README: all listed values are machine-learned estimates of what the stated method would give and should not be cited as calculations or measurements. Some random noise has been added.

The relaxed work of separation for Ta(110) on N-ended Ta2N(11-21) (ε-Fe2N structure) with Mn at a coverage of 0.31 ML where the two meet (remark: this method has passed no lab check, and failed one on pairs that react), according to ML-predicted r2SCAN+rVV10, is 4.3 J/m².
Within the ML-predicted HSE06 approximation, the binding energy of the added interstitial for an extra Cl atom between lattice sites added to a complex of one vacancy and three Zn on adjoining lattice sites in Si (remark: all defects neutral) takes the value 5.3 eV.
For the Al interstitial directly beside the Co-on-Cd substitution in zinc-blende CdTe, we find the ML-predicted HSE06 pairing energy (isolated neutral defects minus neutral pair, positive if bound) to be 1.7 eV.
With exchange and correlation described by ML-predicted HSE06, the pair binding strength (energy by which the neutral pair lies below its separate neutral constituents) for Si (Fd-3m) with one Nb atom in place of a host Si atom sitting right next to Ru occupying one Si site is about 2.4 eV.
The entry for the Mo interstitial sitting between the ZrGe film and the Si(001) surface (remark: an idealized interface) records the ML-predicted r2SCAN dopant segregation energy (positive if the dopant prefers the semiconductor interior to every interface site) as -2.4 eV.
The value we adopt for the ML-predicted r2SCAN interfacial work of separation (both surfaces relaxed, impurity retained by the one that binds it more strongly) of Pt3Sn(111)/O-ended PdCoO2(0001) (delafossite structure) with 3.4 atoms of Mn per square nanometre between film and substrate (remark: not checked against measurements) is 1.6 J/m².
According to ML-predicted HSE06, the binding energy (energy released when two neutral defects form a neutral pair) for Bi on the Al sublattice next to Ca on the Al sublattice in AlAs equals 1.67 eV.
What does ML-predicted HSE06 give for the pairwise binding energy of the Li interstitial and an extra Ni atom between lattice sites on neighbouring sites in SiGe (remark: all defects neutral)? 0.7 eV.
